Compound & Space group & Theory & C33 [GPa] \\
\hline
Mo2CoAs3 & P21/m & ML-r2SCAN+rVV10 & 267 \\
Se2ZnAs & Amm2 & ML-r2SCAN+rVV10 & 67 \\